Neural-network predictions

ordered CdTe0.25S0.75 (P-43m, #215), Te_S center, at the allowed chemical potentials that minimize its formation energy by ML-r2SCAN+rVV10 with HSE06 band edges (remark: further charges may be stable) -> formation energy at the VBM for charge state +1 0.21 eV